Surrogate-model predictions

surrogate r2SCAN+rVV10 gives TiO2 (110) (P42/mnm) with a hexagonal MgB2 (10-11) overlayer (remark: this method failed a lab check: work of separation) a work of separation of 1.49 J/m².
surrogate r2SCAN+rVV10 predicts that R32 Ni3S2(10-11) on R3m MoS2(0001) (remark: this method failed a lab check: work of separation) has a work of separation of 0.51 J/m².
surrogate r2SCAN+rVV10 gives Pm-3m LaMg(100) on P4/mmm BaNb4O6(100) a work of separation of 2.03 J/m².
surrogate r2SCAN+rVV10 gives orthorhombic PdGe (111) with a cubic Fe3Al (110) overlayer a work of separation of 3.1 J/m².